Crystal, Space group, Theory, Real part ε_1 of the complex permittivity for 633 nm light
BaZnAs₂, #42, ML-DFT-r2SCAN, 8.9